Estimated by a model fitted to DFT

wurtzite AlN (P6_3mc), Fe–Ti defect pair (Fe_Al–Ti_Al) by ML-HSE06 hybrid DFT => binding energy of the complex (energy cost of separating the pair) for (Fe_Al–Ti_Al)[-1] formed from Fe_Al[-1] + Ti_Al[0] 0.35 eV
ZB GaAs, Cu–Sr defect pair (Cu_Ga–Sr_Ga) by ML-estimated HSE06 hybrid DFT => binding energy of the complex (energy cost of separating the pair) for neutral pair from neutral constituents 0.55 eV
α-Al2O3 (R-3c), Cd–W defect pair (Cd_Al–W_Al) by ML-predicted HSE06 hybrid DFT => binding energy of the complex (energy cost of separating the pair) for EF = Ev + Eg/2 0.54 eV
monoclinic HfO2, Be–Sc defect pair (Be_Hf–Sc_Hf) by ML-HSE06 hybrid DFT => binding energy of the complex (energy cost of separating the pair) for (Be_Hf–Sc_Hf)[-3] formed from Be_Hf[-2] + Sc_Hf[-1] -0.24 eV
4H-SiC, Si–Zn defect pair (Si_C–Zn_Si) by ML-HSE06 hybrid DFT => binding energy of the complex (energy cost of separating the pair) for n-type limit, EF = Ec -0.04 eV
rutile TiO2 (P42/mnm), K on Ti's site next to P on Ti's site by surrogate HSE06 hybrid DFT => binding energy of the complex (energy cost of separating the pair) for (K_Ti–P_Ti)[+2] formed from K_Ti[+1] + P_Ti[+1] 0.77 eV
2H-WSe2 (P6_3/mmc), C–Cl defect pair (C_Se–Cl_Se) by ML-estimated HSE06 hybrid DFT => binding energy of the complex (energy cost of separating the pair) for EF = Ev + Eg/2 0.63 eV
CuAu-I ordered In0.5Ga0.5As, Be–Ni defect pair (Be_i–Ni_i), an ordered alloy by ML-estimated HSE06 hybrid DFT => binding energy of the complex (energy cost of separating the pair) for EF = Ev + Eg/2 0.16 eV